Machine-learning estimates, not calculations

## Tl(0001)/B-ended Ta2B(001)
ML-predicted r²SCAN+rVV10 results
remark: this method has passed no lab check, and failed one on pairs that react
ideal work of separation (W_sep): 1.62 J m⁻²

## 413 MAX phase AlTi4N3(0001)/monoclinic HfZrO4(102) [ferroelectric hafnia (210)]
ML-predicted r²SCAN+rVV10 results
remark: this method failed a lab check: work of separation
separation work: 2.43 J m⁻²

## tetragonal TiAl3(001)/cementite-type Cr3C(001)
ML-predicted r²SCAN+rVV10 results
separation work: 4.83 J m⁻²

## cubic GaP(110)/4H-CdBr2(0001)
ML-predicted r²SCAN+rVV10 results
separation work: 0.16 J m⁻²

## hexagonal Zr3Al3C5(0001)/hexagonal PbI2(0001) [4H polytype]
ML-predicted r²SCAN+rVV10 results
remark: this method failed a lab check: work of separation
separation work: 0.45 J m⁻²

## orthorhombic Sb2Se3(100)/hexagonal PbI2(0001)
ML-predicted r²SCAN+rVV10 results
separation work: 0.16 J m⁻²

## CaF2-type NiSi2(111)/cubic HgF2(111)
ML-predicted r²SCAN+rVV10 results
remark: this method failed a lab check: work of separation
separation work: 2.13 J m⁻²

## orthorhombic Fe3Al2Si4(010)/rhombohedral MgTiO3(01-12)
ML-predicted r²SCAN+rVV10 results
remark: this method failed a lab check: work of separation
separation work: 1.7 J m⁻²

## orthorhombic Mo2C(010)/quartz-type AlAsO4(01-12)
ML-predicted r²SCAN+rVV10 results
remark: this method failed a lab check: work of separation
separation work: 2.58 J m⁻²

## tetragonal Ta4N5(001)/A15 Cr3Si(100)
ML-predicted r²SCAN+rVV10 results
separation work: 3.4 J m⁻²

## cubic LaH2(110)/hexagonal AgCoO2(10-10)
ML-predicted r²SCAN+rVV10 results
remark: this method failed a lab check: work of separation
separation work: 1.89 J m⁻²

## tetragonal Zr2Si(211)/face-centered cubic Pd(111)
ML-predicted r²SCAN+rVV10 results
separation work: 4.63 J m⁻²

## tetragonal Ti5Te4(110)/orthorhombic AlGaN2(100) [wurtzite (11-20)]
ML-predicted r²SCAN+rVV10 results
remark: this method failed a lab check: work of separation
separation work: 0.97 J m⁻²

## B2 NdHg(111)/monoclinic Nb2O5(100)
ML-predicted r²SCAN+rVV10 results
remark: this method failed a lab check: work of separation
separation work: 1.95 J m⁻²

## monoclinic Ni5Ge3(100)/body-centered cubic Nb(110)
ML-predicted r²SCAN+rVV10 results
separation work: 4.09 J m⁻²

## Cu(111)/N-ended ε-TaN-type TaN(11−21)
ML-predicted r²SCAN+rVV10 results
remark: this method has passed no lab check, and failed one on pairs that react
ideal work of separation (W_sep): 2.4 J m⁻²

## hexagonal PtSn(10-10)/cubic YZn(100)
ML-predicted r²SCAN+rVV10 results
separation work: 2.72 J m⁻²

## rhombohedral RbLuO2(10-14)/zircon-type HfSiO4(101)
ML-predicted r²SCAN+rVV10 results
separation work: 1.46 J m⁻²

## hexagonal Cd(10-11)/orthorhombic KAuO2(010)
ML-predicted r²SCAN+rVV10 results
remark: this method failed a lab check: work of separation
separation work: 0.28 J m⁻²

## Cmcm SrSn(010) on P-3m1 MgI2(0001)
ML-predicted r²SCAN+rVV10 results
remark: this method failed a lab check: work of separation
separation work: 0.29 J m⁻²

## Al(001) on CaSnO3(001) (orthorhombic perovskite structure)
ML-predicted r²SCAN+rVV10 results
remark: this method failed a lab check: a work of adhesion's change between two substrates
ideal work of separation (W_sep): 2.5 J m⁻²

## Pt(111)/YSi(010)
ML-predicted r²SCAN+rVV10 results
remark: this method has passed no lab check, and failed one on pairs that react
ideal work of separation (W_sep): 3.87 J m⁻²

## tetragonal CuAu(001)/tetragonal CuGaTe2(110)
ML-predicted r²SCAN+rVV10 results
remark: this method failed a lab check: work of separation
separation work: 1.66 J m⁻²

## rhombohedral LiPb(10-11)/hexagonal close-packed Os(0001)
ML-predicted r²SCAN+rVV10 results
separation work: 2.42 J m⁻²